Estimated by a model fitted to DFT

ML-predicted r2SCAN+rVV10 predicts that Ir(111) [Fm-3m] on top of Ba<sub>2</sub>MgWO<sub>6</sub>(100) [Fm-3m] (remark: this method failed a lab check: work of separation) has a work of separation of 1.44 J/m². ML-predicted r2SCAN+rVV10 gives W(110)/Ta<sub>2</sub>O<sub>5</sub>(111) (remark: this method failed a lab check: a work of adhesion's change between two substrates) a work of separation of 1.9 J/m². ML-predicted r2SCAN+rVV10 predicts that VRh<sub>3</sub>(100) [Pm-3m] on top of NbFeSb(100) [F-43m] (remark: this method failed a lab check: work of separation) has a work of separation of 4.26 J/m². ML-predicted r2SCAN+rVV10 gives K(110)/MoSi-ended Mo<sub>3</sub>Si(001) (remark: this method has passed no lab check, and failed one on pairs that react) a work of separation of 1.07 J/m². ML-predicted r2SCAN+rVV10 predicts that Ag<sub>3</sub>Sn(001) [Pmmn] on top of Li<sub>2</sub>PdO<sub>2</sub>(001) [Immm] (remark: this method failed a lab check: work of separation) has a work of separation of 0.55 J/m². ML-predicted r2SCAN+rVV10 gives P63/mmc Hf(0001) on Fm-3m HgF2(100) (remark: this method failed a lab check: work of separation) a work of separation of 5.91 J/m². ML-predicted r2SCAN+rVV10 gives Pm-3m LuMg(100) on Fd-3m LuRh2(100) a work of separation of 4.34 J/m². ML-predicted r2SCAN+rVV10 predicts that I41md NbAs(001) on I41/amd Mo2N(101) has a work of separation of 4.73 J/m². ML-predicted r2SCAN+rVV10 gives Nb<sub>3</sub>Sn(110) [Pm-3n] on top of WB<sub>2</sub>(0001) [P6<sub>3</sub>/mmc] a work of separation of 4.85 J/m². ML-predicted r2SCAN+rVV10 predicts that TiSb<sub>2</sub>(110) [I4/mcm] on top of ScPt(110) [Pm-3m] has a work of separation of 1.93 J/m². ML-predicted r2SCAN+rVV10 predicts that TbMg(100) [Pm-3m] on top of CdO(100) [Fm-3m] (remark: this method failed a lab check: work of separation) has a work of separation of 3 J/m². ML-predicted r2SCAN+rVV10 gives TaSe<sub>3</sub>(10-1) [P2<sub>1</sub>/m] on top of Pt<sub>2</sub>Ge<sub>3</sub>(100) [Pnma] a work of separation of 1.11 J/m².